Values estimated by a neural network for real and hypothetical materials (not calculations).

When monolayer PdSe2 on Os(0001) is calculated with ML-r²SCAN+rVV10 with HSE06 band edges (remark: this method failed a lab check), the n-SBH is 1.10 eV.

We ran ML-r²SCAN+rVV10 with HSE06 band edges on monolayer HfSe2 on TaN(110) (remark: this method failed a lab check) and found that its n-SBH is 0.14 eV.